Predictions of a model fitted to DFT

formula; symmetry; theory; r.m.s. Fermi speed [×10⁵ m/s]
ZnIrSr; P4/nmm; ML-r2SCAN meta-GGA; 4.62
PdNi2; Pnma; ML-r2SCAN meta-GGA; 3.64
Mo3Ag2Ta3S8; R3m; ML-r2SCAN meta-GGA; 2.71
LiMg2Al5; I4/mmm; ML-r2SCAN meta-GGA; 11.4
Al7ZnBa2; P-4m2; ML-r2SCAN meta-GGA; 6.54
Ba8Sr4Mg9In2Cu4; P4/mmm; ML-r2SCAN meta-GGA; 3.11
Pt2Si; P63/mmc; ML-r2SCAN meta-GGA; 8.6
InPt2Zn9; I41/amd; ML-r2SCAN meta-GGA; 5.94
GaCuSbTe; R-3m; ML-r2SCAN meta-GGA; 5.65
SnAg2BaGe; Imm2; ML-r2SCAN meta-GGA; 7.57
Ir5AgNi14; Pnnm; ML-r2SCAN meta-GGA; 2.48
SnZnAg5; P1; ML-r2SCAN meta-GGA; 9.9
La2NiRh2; Immm; ML-r2SCAN meta-GGA; 3.73
AuSb3S; P21/m; ML-r²SCAN+rVV10; 6.08
Ag3VHf2; Pm; ML-r2SCAN meta-GGA; 3.23
Pt4CoCa2Ge2; I4/mmm; ML-r2SCAN meta-GGA; 4.24